Estimated by a model fitted to DFT

| formula | symmetry | system | functional | migration barrier [eV] |
|---|---|---|---|---|
| zinc monoselenide (ZnSe) | - | interstitial Mo (Moᵢ) diffusion, charge state +1 | ML-estimated r2SCAN meta-GGA | 0.89 |
| θ-aluminium oxide | - | interstitial Bi (Biᵢ) diffusion, charge state +3 | ML-estimated r2SCAN meta-GGA | 1.61 |
| polar orthorhombic hafnium dioxide | - | diffusion of the Mn_Hf-v_Hf complex, charge state -1 | estimated HSE06 hybrid DFT | 2.82 |
| ZrO2 | P42/nmc | Ta migration by the interstitial mechanism, tetragonal, charge +5 | surrogate HSE06 hybrid DFT | 2.97 |